Machine-learning estimates, not calculations

With ML-r2SCAN+rVV10, we obtain for P6/mmm MgB2(10-11) on top of P6/mmm YSi2(10-10) a work of separation of 1.98 J m-2. Calculations on P4/mmm MnPd(110) on top of Fm-3m Rh(111) with ML-r2SCAN+rVV10 yield a work of separation of 4.12 J m-2. Calculations on P63/mmc Tc(10-10) on top of Pbam Ru5Si3(110) with ML-r2SCAN+rVV10 yield a work of separation of 4.76 J m-2. With ML-r2SCAN+rVV10, we obtain for the interface between Re(0001) and anti-CdI2-type Nb2C(01−11) (remark: this method has passed no lab check, and failed one on pairs that react) a work of separation of 4.49 J m-2.